* R3c BiFeO3(11-20) on P-3m1 MgAl2C2(10-11): ML-r2SCAN+rVV10 with HSE06 band edges Ec(BiFeO3) - Ec(MgAl2C2) -1.1 eV
* tetragonal CeMgAsN in P4/nmm: ML-r2SCAN shifted to the HSE06 gap birefringence value (Δn) at λ = 589 nm 0.5
* trigonal gallium orthophosphate in P3121, sulfur replacing oxygen, growth conditions giving the lowest defect formation energy: ML-r2SCAN with HSE06 band edges (remark: further charges may be stable) formation energy at the VBM for charge state +1 -1.0 eV
* rhombohedral MgCr6S8 in R-3: ML-r2SCAN volume-normalized absorption cross section of a small nanosphere in water (700–1350 nm) 4.2 μm²/μm³
* orthorhombic calcium thiogallate in Fddd, (001) face, from the bulk band edges: ML-HSE06 E_vac − E_CBM 1.5 eV
* Ce6CuSn18Au2 in Cmce: ML-r2SCAN mean imaginary part of the interband dielectric function from 800 to 2500 nm 56
* rhombohedral ordered Mg3.5Zn0.5ScAl4 in R-3m: ML-r2SCAN elastic anisotropy index Aᵁ 0.15
* Cu2TiGa2 in Immm: ML-r2SCAN cohesive energy Ec 3.9 eV/atom
* cubic Ca3Ge in Pm-3m: ML-r2SCAN C44 30 GPa
* triclinic Na3CaB5O10 in P-1: ML-r2SCAN shifted to the HSE06 gap long-wavelength index of refraction 1.54
* hexagonal MgOAs in P-62m: ML-r2SCAN volume-normalized absorption cross section of a small nanosphere in water (700–1350 nm) 3.1 μm²/μm³
* monoclinic Pr8Sb8Br5 in P21/c: ML-r2SCAN density of states at the Fermi energy 0.18 per eV per atom